Estimates, from a fitted model

For each compound: ML-estimated band-gap energy [eV]; ML-estimated thermal conductivity [W/m·K]; ML-estimated static dielectric constant; ML-estimated volume per atom [Å³/atom]; ML-estimated melting temperature T_m [kelvins]
Ba3Cu4Pd2S8 = 1.11, 1.08, 14, 21, 1300
Ca3CeO12Ti4 = 2.67, 2.45, 170, 11.5, 2100
AsHgNaS3 = 2.32, 0.62, 15, 24, 730
Li0.04Na0.96F = 10.91, 10.4, 5.4, 12.3, 1200
Ce4N4Se3 = 1.47, 6.3, 24, 18.8, 1800
BaTe1.98V0.02H2O8 = 3.50, 1.55, 11, 13.0, 1000
Cs0.95Li0.05InSn2Se6 = 1.88, 0.59, 12, 31, 990
NaO2Sb = 2.82, 2.82, 10, 15.9, 950
hexagonal SrMg5.9Hg0.1Ga6Se16 (space group P-6) = 2.58, 1.15, 11, 24, 1300
MgNi3O9P2 = 4.52, 4.15, 7.0, 10.4, 1700
Gd0.95Ho0.05B66 = 0.98, 46.4, 11, 7.8, 2300
LiBr0.99Cl0.01 = 7.41, 1.58, 13, 21, 810
La1.36Nd0.64Sn2O7 = 4.28, 2.78, 17, 13.7, 2100
Cu2GeIn2S6 = 1.85, 1.85, 11, 21, 1200
K2O6Se2Sr = 4.92, 1.39, 7.7, 17.3, 1100
Ga6S7 = 2.63, 5.9, 9, 22, 1300
Hg0.95Pb0.05Br3 = 2.61, 0.439, 11, 33, 470
Ge0.15Pb0.85Se0.9S0.1 = 0.41, 0.59, 130, 28, 1100
Sr0.96Eu0.04AgP = 1.12, 2.22, 20, 23, 1400
CdLi2S8Sn3 = 2.00, 1.46, 13, 21, 1100
Eu2Ag0.02Au0.98C3 = 1.57, 3.58, 12, 19.8, 1500
In0.95Ga0.05As0.9Sb0.1 = 0.37, 6.8, 16, 28, 1100
Pr2CuS4 (space group I4/mmm) = 1.65, 1.20, 19, 21, 1600
Cl6K2NaYb = 3.72, 1.21, 6.5, 28, 980